{"formula": "Nb5N3(10-10) surface", "sg": "P63/mmc", "xc": "ML-r²SCAN", "surface formation energy [J m⁻²]": 2.58}
{"formula": "Sr2AgRhO5", "sg": "Cmcm", "case": "(110) surface", "xc": "ML-r²SCAN", "surface formation energy [J m⁻²]": 0.87}
{"formula": "SrBr2F4(3 1 1) surface", "sg": "Fddd", "xc": "ML-r²SCAN", "surface formation energy [J m⁻²]": 0.20}
{"formula": "Ti3TaRu4", "sg": "P4/mmm", "case": "(110) surface", "xc": "ML-r²SCAN", "surface formation energy [J m⁻²]": 2.61}
{"formula": "Hf4P7N7(0 1 1) surface", "sg": "P1", "xc": "ML-r²SCAN", "surface formation energy [J m⁻²]": 1.07}
{"formula": "Te3O(0 2 1) surface", "sg": "Cmmm", "xc": "ML-r²SCAN", "surface formation energy [J m⁻²]": 0.10}
{"formula": "NdMg2TaO6(02-21) surface", "sg": "R3", "xc": "ML-r²SCAN", "surface formation energy [J m⁻²]": 1.39}
{"formula": "Er4Pt3Cu(1 1 1) surface", "sg": "Pmm2", "xc": "ML-r²SCAN", "surface formation energy [J m⁻²]": 1.23}
{"formula": "SrAl7Fe2Pd2(1 1 -1) surface", "sg": "P1", "xc": "ML-r²SCAN", "surface formation energy [J m⁻²]": 1.32}
{"formula": "Na2H2HfO4(0 0 1) surface", "sg": "Cmce", "xc": "ML-r²SCAN", "surface formation energy [J m⁻²]": 0.39}
{"formula": "NaBaHfNbO6(2 1 1) surface", "sg": "F-43m", "xc": "ML-r²SCAN", "surface formation energy [J m⁻²]": 1.35}
{"formula": "Sn4InO2(10-10) surface", "sg": "P63/mmc", "xc": "ML-r²SCAN", "surface formation energy [J m⁻²]": 0.37}
{"formula": "Ca3MgScAlIn9(2 2 1) surface", "sg": "C2", "xc": "ML-r²SCAN", "surface formation energy [J m⁻²]": 0.69}
{"formula": "Y3NiAlS7(11-20) surface", "sg": "P63", "xc": "ML-r²SCAN", "surface formation energy [J m⁻²]": 0.83}
{"formula": "Hf2Nb9Tc(0 1 1) surface", "sg": "Pmm2", "xc": "ML-r²SCAN", "surface formation energy [J m⁻²]": 2.31}
{"formula": "Ba2Fe3RuGe4(2 0 1) surface", "sg": "C2", "xc": "ML-r²SCAN", "surface formation energy [J m⁻²]": 0.86}